ML estimates for materials that may not exist (not simulated directly):

* Hf8GaBiTe9 (R-3m): ML-r²SCAN+rVV10, quasi-harmonic to first order r²SCAN orientation-averaged coefficient of linear thermal expansion at room temperature 11.6 10⁻⁶/K
* Os4ZnGa6Ge (P2): ML-r2SCAN meta-GGA electronic contribution to the dielectric constant from r2SCAN 21.9
* In0.5Al0.0625Ga0.4375P/ZnS0.0625Se0.9375 on GaAs(001): ML-HSE06 with spin–orbit coupling (remark: this method failed a lab check) valence band offset (first layer relative to the second layer) 0.40 eV
* Hf$_5$SiGe$_2$(10$\bar{1}$0) surface (P31m, #157): ML-r2SCAN meta-GGA surface formation energy 1.94 J/m^2
* CuPd(110) on Ta3N5(110) (pseudobrookite structure): ML-r²SCAN+rVV10 with HSE06 band edges n-SBH 0.62 eV
* TmCuTe$_2$(10$\bar{1}$1) surface (R$\bar{3}$m, #166): ML-r2SCAN meta-GGA (remark: 4f levels left out) valence band maximum below the vacuum level 4.94 eV
* thallium monosulfide (TlS) (I4/mmm, #139), (211)-oriented surface, from the bulk band edges: ML-r2SCAN meta-GGA valence band maximum below the vacuum level 4.94 eV
* Hf$_2$Zr$_2$Sn$_2$Pd$_9$S$_9$ (P1, #1): ML-DFT (PBEsol) bulk resistivity at room temperature 93 uOhm cm
* MnCoSi on top of ZnO(000$\bar{1}$): ML-r²SCAN with HSE06 band edges (remark: this method failed a lab check) n-SBH -0.14 eV
* Th$_2$Pd(211) surface (I4/mcm, #140): ML-r2SCAN meta-GGA vacuum work function 3.34 eV
* La$_2$Nb$_2$O$_5$Se$_2$ (I4/mmm, #139): ML-DFT (PBEsol) B$_0$ 111 GPa
* KTe$_2$AuS$_2$ (P2$_1$/c, #14): ML-r²SCAN+rVV10 average lattice thermal conductivity κ$_L$ at room temperature without isotope scattering (Boltzmann transport equation, r2SCAN) 0.71 W/m·K